Machine-learning estimates:

| Compound | Space group | Method | Transverse sound velocity [km/s] |
|---|---|---|---|
| rhombohedral Zr₆Nb₆Ag₂PdRh | R3̄ | ML-r²SCAN | 2.42 |
| Zr6AgAl | I4/mmm | ML-r²SCAN | 2.32 |
| orthorhombic Mo₃Mn₈Si₈ | Pnma | ML-r²SCAN | 4.08 |
| Sr2Cu2Sb | I4/mmm | ML-r²SCAN | 2.10 |
| orthorhombic Cs₇K₂Te₇Ir₇Pt | Pmma | ML-r2SCAN+rVV10 | 1.38 |
| Cs3KS4Cl4O16 | P1 | ML-r²SCAN | 1.47 |
| cubic SiGe₇ | P4̄3m | ML-r²SCAN | 3.36 |
| orthorhombic Sr₃La₃Au₄ | Amm2 | ML-r²SCAN | 1.21 |
| monoclinic Y₂Cu₂In₃ | C2/m | ML-r²SCAN | 2.41 |
| tetragonal Au₃Cd₅ | I4/mcm | ML-r²SCAN | 1.49 |
| monoclinic RbLiUCl₅ | C2/c | ML-r2SCAN+U+rVV10 | 1.41 |
| orthorhombic V₂W₅Mo | Pbam | ML-r²SCAN | 2.89 |
| Fe2NiB2Pd | Fmm2 | ML-r²SCAN | 3.43 |
| tetragonal Sc₃Pd₁₂Bi | P4/mmm | ML-r²SCAN | 2.36 |
| triclinic C₁₂H₂₄Br₂NiN₂₄O₆ | P1̄ | ML-r2SCAN+rVV10 | 2.14 |
| tetragonal LaAg₄Zn₂ | I4/mmm | ML-r²SCAN | 1.67 |
| La2MgP3 | Fmmm | ML-r²SCAN | 2.88 |
| trigonal FeGeV₂O₈ | P3m1 | ML-r2SCAN+U | 3.49 |
| monoclinic C₂H₈Br₂MgN₄ | C2/c | ML-r2SCAN+rVV10 | 1.78 |
| monoclinic KCa₂(SeO₄)₂(OH)₂ | C2/m | ML-r²SCAN | 2.78 |
| tetragonal Cr₆NiRh₂O₁₇ | P4/nmm | ML-r2SCAN+U | 4.28 |
| monoclinic KMg₃(HNO₄)₂(NO₄) | C2/c | ML-r²SCAN | 3.28 |
| tetragonal Ba₆Hf₂Mn₆Ge₁₂C₃ | P4̄m2 | ML-r²SCAN | 2.59 |
| monoclinic Zr₃Sc₆In₁₆Sn₂ | P2₁/m | ML-r²SCAN | 2.37 |